These calculated values have been blurred a little, so none is exact.

Here the barrier height for holes going from Si to Si0.25Ge0.75 for the Si–SiGe (Ge content 75%) heterointerface, strained to Si0.6875Ge0.3125 (001) is given by approximate HSE06 + SOC as about -0.78 eV.
Method: approximate r²SCAN+rVV10; property: unrelaxed work of adhesion; structure: 1L-PdSe2 contacted by Zr(0001) (remark: the sheet didn't stay whole); value: about 5.35 J m⁻².
The approximate r²SCAN+rVV10 with HSE06 band edges barrier height for holes going from SnSe2 to GaSe for a vertical GaSe/SnSe2 heterostructure of monolayers (remark: this method failed a lab check: barrier for holes) is -0.7 eV.
What does approximate hybrid DFT (HSE06) give for the donor level (+/0) below Ec of Cl on C's site next to Ti on Si's site in 4H-SiC (P63mc)? about 0.5 eV.
The table lists the approximate PBE0 donor level (+/0) above Ev for the In_Hf defect in o-HfO2 (No. 29) (remark: the host may rearrange around In_Hf(+1)) as 0.64 eV.
Approximate hybrid DFT (HSE06) puts the binding energy for neutral defects (positive means attraction) for the Ga_Si–Na_i center in α-quartz SiO2 (No. 154) at 7.03 eV.
Evaluating the acceptor level (0/-) above Ev for the Lu_Hf–Mg_Hf center in monoclinic HfO2 (remark: the host may rearrange around Lu_Hf–Mg_Hf(0); the host may rearrange around Lu_Hf–Mg_Hf(-1)) with approximate DFT (r2SCAN) gives 0.67 eV.
Within approximate r²SCAN with HSE06 band edges, the electron injection barrier for Si(001) with a Pt2Si overlayer, with segregated In (remark: this method failed its lab check) comes to about 0.78 eV.
For a system consisting of diffusion of interstitial Au in α-quartz SiO2 (singly positive), the approximate DFT (r2SCAN) upper bound on the 3D migration barrier is 0.86 eV.
The approximate hybrid DFT (HSE06) result for the double acceptor level (-/2-) below Ec of the F_O–V_O center in hafnon (HfSiO4) is 1.04 eV.
What does approximate hybrid DFT (HSE06) give for the transition level (2-/4-) above Ev of the F_O–V_Y center in cubic Y2O3 (No. 206) (remark: at or just beyond a band edge in HSE06)? 6.0 eV.
Modelling the AlAsSb (Sb content 37.5%)–InAlAs (In content 50%) heterointerface, strained to In0.5Al0.5As (001) with approximate HSE06 + SOC, one finds that the barrier height for holes going from AlAs0.625Sb0.375 to In0.5Al0.5As is 0.17 eV.
At the approximate hybrid DFT (HSE06) level, the 3D migration barrier for diffusion of interstitial Fe in bixbyite In2O3 (triply positive, unpaired electrons: 5) is about 0.71 eV.
Approximate r²SCAN (VASP, relaxed) predicts the ΔΦBn for As for Si in plane 4 (site 1, with 4 Si as neighbours) at a contact of amorphous Ti0.50Si0.50 on Si, sample 11 to be -0.31 eV.
Q: What is the approximate r²SCAN+rVV10 with HSE06 band edges barrier height for electrons going from ZnAs to Li3N for α-Li3N(10-10) deposited on orthorhombic ZnAs(100)? A: about 1.45 eV.
